| Compound | Theory | Remark | θc [degrees] |
|---|---|---|---|
| film of Cu3Au (111) on Zr-terminated SrZrO3 (010) | ML-r2SCAN+rVV10 | this method failed a lab check | 108 |
| film of Ca (001) on Ta-terminated Ta2N (0001) | ML-r2SCAN+rVV10 | this method failed a lab check | 0 |
| Au(111) on KBr(110) (rock salt structure) | ML-r2SCAN+rVV10 | this method failed a lab check | 130 |
| film of Mo (110) on WO3 (001) | ML-r2SCAN+rVV10 | this method failed a lab check | 117 |
| film of Sc (0001) on MgO (110) | ML-r2SCAN+rVV10 | this method failed a lab check | 55 |
| film of Au (001) on Ti-terminated Ti2SnC (0001) | ML-r2SCAN+rVV10 | this method failed a lab check | 0 |
| film of Sc (0001) on TiB (210) | ML-r2SCAN+rVV10 | this method failed a lab check | 0 |
| film of Cu (111) on α-cristobalite-structured SiO2 (001) | ML-r2SCAN+rVV10 | this method failed a lab check | 97 |
| film of V (110) on Ti-terminated Ti2GaC (0001) | ML-r2SCAN+rVV10 | this method failed a lab check | 52 |
| film of Pd (111) on MoSi2 (001) | ML-r2SCAN+rVV10 | this method failed a lab check | 0 |
| Sc(0001) on TaB(101) (CrB structure) | ML-r2SCAN+rVV10 | this method failed a lab check | 0 |
| film of Na (110) on ZrC (110) | ML-r2SCAN+rVV10 | this method failed a lab check | 1 |
| NiAl(110) on GeO2(100) (rutile structure) | ML-r2SCAN+rVV10 | this method failed a lab check | 115 |
| film of TiAl (101) on Ti-terminated Ti2AlC (0001) | ML-r2SCAN+rVV10 | this method failed a lab check | 5 |
| K(110) on LiTaO3(10−10) (lithium niobate structure) | ML-r2SCAN+rVV10 | this method failed a lab check | 0 |
| film of Pd (111) on Al2SiO5 (001) | ML-r2SCAN+rVV10 | this method failed a lab check | 118 |
| Au(001) on TiSi(001) (FeB structure) | ML-r2SCAN+rVV10 | this method failed a lab check | 16 |
| film of Al (001) on Ti-terminated Ti3SiC2 (0001) | ML-r2SCAN+rVV10 | this method failed a lab check | 0 |
| film of Sn (100) on Nb2C (01−12) | ML-r2SCAN+rVV10 | this method failed a lab check | 0 |
| film of Ag (111) on Mg2SiO4 (100) | ML-r2SCAN+rVV10 | this method failed a lab check | 112 |
| film of CuPd (110) on C-terminated WC (0001) | ML-r2SCAN+rVV10 | this method failed a lab check | 0 |
| Ag(111) on B-ended W2B(001) (CuAl2 structure) | ML-r2SCAN+rVV10 | this method failed a lab check | 22 |
| film of W (110) on PtCoO2 (01−12) | ML-r2SCAN+rVV10 | this method failed a lab check | 94 |
| film of Pd (001) on V-terminated V3Si (001) | ML-r2SCAN+rVV10 | this method failed a lab check | 0 |